Surrogate-model predictions

| crystal | symmetry | system | functional | binding energy for Ta_Hf^{+1} + W_Hf^{0} -> (Ta_Hf-W_Hf)^{+1} (energy released on pairing) [eV] |
|---|---|---|---|---|
| monoclinic hafnium oxide | P2_1/c, No. 14 | substitutional Ta impurity at the Hf site complexed with a substitutional W impurity at the Hf site | estimated DFT-HSE06 | 0.06 |